Estimates for ideal, clean interfaces

AgMg (110)/tantalum hemicarbide (0001) | surrogate r2SCAN+rVV10 (remark: this method has passed no lab check, and failed one on pairs that react) | reversible work per unit area to separate the interface into two free surfaces 3.26 J m-2
Cmcm LaRh(001) on Cmce Ba2PdF6(100) | surrogate r2SCAN+rVV10 (remark: this method failed a lab check: work of separation) | work per unit area to separate the interface into two free surfaces 1.47 J m-2
film of full-Heusler Co2MnSn (100) on cubic gallium arsenide (100) | surrogate r2SCAN+rVV10 (remark: this method failed a lab check: work of separation) | work per unit area to separate the interface into two free surfaces 3.06 J m-2
film of face-centered cubic aluminum (111) on tetragonal barium hydride iodide (001) | surrogate r2SCAN+rVV10 (remark: this method failed a lab check: work of separation) | work per unit area to separate the interface into two free surfaces 0.27 J m-2
film of orthorhombic Ba2ZnSb2 (010) on cubic magnesium ditelluride (100) | surrogate r2SCAN+rVV10 | work per unit area to separate the interface into two free surfaces 0.54 J m-2
film of L12 VRh3 (110) on B3 aluminum antimonide (110) | surrogate r2SCAN+rVV10 (remark: this method failed a lab check: work of separation) | work per unit area to separate the interface into two free surfaces 2.94 J m-2
film of tetragonal InPS4 (100) on monoclinic lanthanum disilicate (001) | surrogate r2SCAN+rVV10 | work per unit area to separate the interface into two free surfaces 1.44 J m-2
film of orthorhombic tin monosulfide (100) on rhombohedral strontium nitride bromide (10-14) | surrogate r2SCAN+rVV10 | work per unit area to separate the interface into two free surfaces 0.8 J m-2